At the ML-r2SCAN+rVV10 with HSE06 band edges level, paratellurite-structured TeO2 (101) with a Pd (111) overlayer shows an electron Schottky barrier of 1.95 eV.